Values estimated by a neural network for possibly hypothetical materials (not first-principles results):

compound & space group & case & method & remark & result \\
\hline
Ni4B3 on β-Ga2O3(010) & - & - & ML-r²SCAN & - & interfacial energy per unit area (γ$_{int}$) 1.68 J/m² \\
AgNbN$_{2}$ & R$\bar{3}$m & - & ML-r²SCAN & - & predicted E$_{g}$ 0.79 eV \\
AgPdSb & F$\bar{4}$3m & - & ML-r²SCAN & - & intrinsic resistivity at 300 K 13.3 μΩ-cm \\
amorphous Zr$_{0.7}$Nb$_{0.3}$O$_{1.31}$N$_{0.56}$ on a monolayer MoS$_{2}$ substrate & - & - & ML-r2SCAN with hybrid band edges & a learned potential made the glass; this method failed a lab check & conduction band offset ΔE$_{c}$ (positive if lower in MoS$_{2}$) 0.82 eV \\
BiNbO4 & Pnna & - & ML-evGW0 & - & predicted E$_{g}$ 4.70 eV \\
Dy3CuGeSe7 & P63 & Dy on Cu's site, in the growth that favours it most & ML-r2SCAN with HSE06 band edges & further charges may be stable & E$_{form}$ (E$_{F}$ at midgap) 2.17 eV \\
amorphous Y$_{0.5}$Si$_{0.5}$O$_{1.27}$N$_{0.32}$ on a 4H-SiC substrate & - & - & ML-r2SCAN with hybrid band edges & a learned potential made the glass; this method failed a lab check & conduction band offset ΔE$_{c}$ (positive if lower in 4H-SiC) 1.32 eV \\
Ga$_{2}$Ti$_{2}$O$_{7}$(01$\bar{1}$) surface & P$\bar{1}$ & - & ML-r²SCAN & - & E$_{ad}$ of H using r²SCAN -0.02 eV \\